Estimated by a model fitted to DFT

At the ML-r²SCAN+rVV10 level, a film of hexagonal NbSi2 (0001) on hexagonal Ni3N (11-21) shows an ideal work of separation of 4.2 J/m2.

At the ML-r²SCAN+rVV10 level, a film of tetragonal CuBSe2 (110) on tetragonal BaTiO3 (100) shows an ideal work of separation of 0.5 J/m2.

At the ML-r²SCAN+rVV10 level, a film of tetragonal LaOF (101) on cubic Rb2PtCl6 (110) shows an ideal work of separation of 0.3 J/m2.

At the ML-r²SCAN+rVV10 level, a film of trigonal Ti2O (01-11) on hexagonal AuSn (0001) shows an ideal work of separation of 2.7 J/m2.

At the ML-r²SCAN+rVV10 level, Pm-3m Ti3AlC(100) on I4/mcm Ta2B(001) shows an ideal work of separation of 4.9 J/m2.

According to ML-r²SCAN+rVV10, a film of hexagonal NbGe2 (0001) on hexagonal HfB2 (0001) has an ideal work of separation of 4.7 J/m2.

According to ML-r²SCAN+rVV10, P213 PdGa(111) on P21/m Ir4Si5(001) has an ideal work of separation of 3.4 J/m2.

At the ML-r²SCAN+rVV10 level, a film of cubic LiTl (110) on cubic ZrO2 (111) (remark: this method failed a lab check: work of separation) shows an ideal work of separation of 0.8 J/m2.

According to ML-r²SCAN+rVV10, a film of orthorhombic CaTi2O4 (010) on tetragonal NbAs (101) has an ideal work of separation of 2.2 J/m2.

At the ML-r²SCAN+rVV10 level, P21/m Ir4Si5(001) on P4/n SrBr2(100) (remark: this method failed a lab check: work of separation) shows an ideal work of separation of 0.7 J/m2.

According to ML-r²SCAN+rVV10, a film of rhombohedral Sr3V2O8 (01-15) on hexagonal MgMoN2 (10-10) has an ideal work of separation of 1.3 J/m2.

According to ML-r²SCAN+rVV10, a film of cubic FeNi3 (100) on orthorhombic ZrGe (001) has an ideal work of separation of 3.3 J/m2.

At the ML-r²SCAN+rVV10 level, a film of trigonal Ni2In3 (01-11) on tetragonal NbAs (001) shows an ideal work of separation of 2.9 J/m2.

According to ML-r²SCAN+rVV10, a film of cubic HoTl (100) on cubic LaMg3 (111) has an ideal work of separation of 2.1 J/m2.

At the ML-r²SCAN+rVV10 level, Fm-3m SnF3(100) on P212121 BeO2H2(011) shows an ideal work of separation of 0.5 J/m2.

According to ML-r²SCAN+rVV10, a film of tetragonal FePt (100) on hexagonal CdSe (10-10) (remark: this method failed a lab check: work of separation) has an ideal work of separation of 1.4 J/m2.